# A fitted model's guesses for possibly hypothetical materials (not simulated directly)

Q: What does ML-r²SCAN+rVV10 give for amorphous As18S26Te34Si22 (remark: a learned potential made the glass)?
A: The modulus of elasticity is 15.8 GPa.

Task: estimate the ML-DFT-r2SCAN result for melt-quenched amorphous Co56P21B13H10 (remark: a learned potential made the glass; the modulus is about 15% above a fully relaxed glass's).
Answer: modulus of elasticity 167 GPa

Q: What does ML-r²SCAN+rVV10 give for amorphous C70Mg26N4 at 2.605 g/cm³ (remark: a learned potential made the glass)?
A: The modulus of elasticity is 231 GPa.

Q: What does ML-r²SCAN+rVV10 give for melt-quenched amorphous HfO2–Nb2O5–Al2O3–ZrO2 (60 mol% HfO2, 16.9 mol% Nb2O5, 8.1 mol% Al2O3, 15 mol% ZrO2) (remark: a learned potential made the glass)?
A: The modulus of elasticity is 127 GPa.

Task: estimate the ML-DFT-r2SCAN result for a-Co79Si16B5 (remark: a learned potential made the glass; the modulus is about 15% above a fully relaxed glass's).
Answer: modulus of elasticity 167 GPa

Task: estimate the ML-r²SCAN+rVV10 result for melt-quenched amorphous Zn50Se38Ag12 (remark: a learned potential made the glass).
Answer: modulus of elasticity 48.8 GPa

Q: What does ML-DFT-r2SCAN give for amorphous P61Pt26Si13 (remark: a learned potential made the glass; the modulus is about 15% above a fully relaxed glass's)?
A: The modulus of elasticity is 96 GPa.

Task: estimate the ML-r²SCAN+rVV10 result for melt-quenched amorphous Si0.59Y0.23Sr0.18ON0.47 (remark: a learned potential made the glass).
Answer: modulus of elasticity 101 GPa